Surrogate-model predictions

P6222 NbGe2(0001) on Fdd2 PtF4(100) / surrogate r²SCAN+rVV10 (remark: this method failed a lab check: work of separation) / work of separation: 2.77 J m-2
rhombohedral nickel subsulfide (101̄1) with a tetragonal ditantalum boride (001) overlayer / surrogate r²SCAN+rVV10 / work of separation: 3.72 J m-2
lead(001)–titanium carbide (110) (rock salt type) interface / surrogate r²SCAN+rVV10 (remark: this method has passed no lab check, and failed one on pairs that react) / work of separation: 1.91 J m-2
Rh(111) on NbSi2(0001) (C40 structure) / surrogate r²SCAN+rVV10 (remark: this method has passed no lab check, and failed one on pairs that react) / work of separation: 5.01 J m-2
tetragonal tetrapalladium sulfide (110) with a CrB-type tantalum monoboride (111) overlayer / surrogate r²SCAN+rVV10 / work of separation: 4.67 J m-2
perovskite Ti₃AlN(110) with a cubic cobalt aluminide (110) overlayer / surrogate r²SCAN+rVV10 / work of separation: 4.32 J m-2
hexagonal dysprosium(0001) with a L21 Co₂MnGe(111) overlayer / surrogate r²SCAN+rVV10 / work of separation: 3.72 J m-2
tetragonal Th₂N₂Te(103) with a cubic rubidium auride (110) overlayer / surrogate r²SCAN+rVV10 / work of separation: 0.66 J m-2
hexagonal Hf₅Si₃(101̄0) with an orthorhombic yttrium monosilicide (010) overlayer / surrogate r²SCAN+rVV10 / work of separation: 2.47 J m-2
Pm-3m TiRe(100) on P-6m2 WC(11-20) / surrogate r²SCAN+rVV10 / work of separation: 5.73 J m-2
CsCl-type PrMg(110) with a monoclinic Ti₈Se₃(001) overlayer / surrogate r²SCAN+rVV10 / work of separation: 2.13 J m-2
Imm2 Cu2GeTe3(101) on I4/mcm Ir3Si(001) / surrogate r²SCAN+rVV10 / work of separation: 2.75 J m-2
tetragonal titanium aluminide (110) with a tetragonal tetrapalladium sulfide (001) overlayer / surrogate r²SCAN+rVV10 / work of separation: 4.33 J m-2
lead(001)–Ca-terminated calcium zirconate (010) (orthorhombic perovskite type) interface / surrogate r²SCAN+rVV10 (remark: this method failed a lab check: a work of adhesion's change between two substrates) / work of separation: 0.55 J m-2
F-43m CuBr(110) on P63mc CdS(11-20) / surrogate r²SCAN+rVV10 / work of separation: 0.34 J m-2
tetragonal tin dioxide (101) with a cubic iridium(100) overlayer / surrogate r²SCAN+rVV10 (remark: this method failed a lab check: work of separation) / work of separation: 2.41 J m-2
palmierite-type Ba₃P₂O₈(0001) with a cubic zirconia(111) overlayer / surrogate r²SCAN+rVV10 / work of separation: 0.52 J m-2
cubic lanthanum phosphide (100) with a tetragonal platinum(II) sulfide (001) overlayer / surrogate r²SCAN+rVV10 / work of separation: 1.06 J m-2
hexagonal Pt₂Ge(101̄1) with a cubic trivanadium silicide (100) overlayer / surrogate r²SCAN+rVV10 / work of separation: 4.49 J m-2
t-HfO₂(001) with a trigonal tin diselenide (0001) overlayer / surrogate r²SCAN+rVV10 / work of separation: 0.27 J m-2
Pnma TiB(001) on Pnnm CuSe2(101) / surrogate r²SCAN+rVV10 / work of separation: 3.9 J m-2
rhombohedral aluminum fluoride (0001) with a cubic LaCd(111) overlayer / surrogate r²SCAN+rVV10 (remark: this method failed a lab check: work of separation) / work of separation: 1.71 J m-2
cubic cesium auride (110) with a rhombohedral double perovskite Ba₂BiSbO₆(101̄1) overlayer / surrogate r²SCAN+rVV10 / work of separation: 0.68 J m-2
hexagonal cadmium selenide (0001)A with a cubic lithium iodide (111) overlayer / surrogate r²SCAN+rVV10 / work of separation: 0.77 J m-2